Machine-learning estimates, not calculations

## InP(110) on top of MgF₂(101)
ML-r²SCAN+rVV10 results
W_sep: 0.36 J m⁻²

## Ba(110)–LiTaO₃(112̄0) interface
ML-r²SCAN+rVV10 results
remark: this method failed a lab check: a work of adhesion's change between two substrates
W_sep: 1.36 J m⁻²

## Ti₅Se₄(100) on top of TaAs(001)
ML-r²SCAN+rVV10 results
W_sep: 1.92 J m⁻²

## Cmcm NiB(111) on Fd-3m Si(111)
ML-r²SCAN+rVV10 results
remark: this method failed a lab check: work of separation
W_sep: 2.51 J m⁻²

## Na(110)–KBr(110) interface
ML-r²SCAN+rVV10 results
remark: this method failed a lab check: a work of adhesion's change between two substrates
W_sep: 0.22 J m⁻²

## CuAu₃(110) on top of Mg(101̄1)
ML-r²SCAN+rVV10 results
W_sep: 2.85 J m⁻²

## Ca(001)–HfN(110) interface
ML-r²SCAN+rVV10 results
remark: this method has passed no lab check, and failed one on pairs that react
W_sep: 2.49 J m⁻²

## HoAs(100) on top of CuBr(111)A
ML-r²SCAN+rVV10 results
remark: this method failed a lab check: work of separation
W_sep: 0.88 J m⁻²

## Cmcm CaTi2O4(001) on P63/mmc TiSe(10-10)
ML-r²SCAN+rVV10 results
W_sep: 0.92 J m⁻²

## Ba(110)–OsO₂(110) interface
ML-r²SCAN+rVV10 results
remark: this method has passed no lab check, and failed one on pairs that react
W_sep: 2.85 J m⁻²

## SrBi₂O₄(100) on top of SiO₂(100) [I4̄2d]
ML-r²SCAN+rVV10 results
W_sep: 0.81 J m⁻²

## Pm-3m K3OI(100) on Fm-3m BaF2(111)
ML-r²SCAN+rVV10 results
W_sep: 0.55 J m⁻²

## LaCuO₃(011̄2) on top of ZrS(001)
ML-r²SCAN+rVV10 results
W_sep: 4.64 J m⁻²

## NiAl(110) on TiSi-ended Ti5Si3(10−11) (Mn5Si3 structure)
ML-r²SCAN+rVV10 results
remark: this method has passed no lab check, and failed one on pairs that react
W_sep: 2.84 J m⁻²

## I4/mmm NbPd3(112) on Fm-3m Cu(110)
ML-r²SCAN+rVV10 results
W_sep: 3.54 J m⁻²

## PdCoO₂(011̄2) on top of Sr(101̄1)
ML-r²SCAN+rVV10 results
W_sep: 2.3 J m⁻²